Estimated by a model fitted to DFT

According to ML-estimated HSE06, the C–Ga complex (C_Ga–Ga_i) in β-Ga2O3 has a complex binding energy (positive means attraction) for C_Ga^{+1} + Ga_i^{+3} ⇌ (C_Ga–Ga_i)^{+4} of 0.53 eV.